monoclinic C₂H₈Ni₃O₁₀S₂ [P2₁/c, monoclinic] | ML-r²SCAN+rVV10 shifted to the HSE06 gap | threshold energy for direct absorption of 10 per micrometer 5.8 eV
tetragonal Zn₃NbTi₂ [P4/mmm, tetragonal] | ML-r²SCAN | interband part of Im ε(ω) at a photon energy of 1 eV 26
triclinic SnCd₇Ag₁₆Si₈S₃₂ [P1, triclinic] | ML-r²SCAN | m* (hole polaron) 2.0 m_e
monoclinic CoCaBaAt₇ [P2/c, monoclinic] | ML-r²SCAN+U | universal anisotropy factor AU 1.6